1. Ca<sub>2</sub>Ge<sub>2</sub>O<sub>10</sub>TiZr (space group P-1): ML-PBE0 (remark: without LO-TO splitting) top zone-centre optical mode 864 cm^-1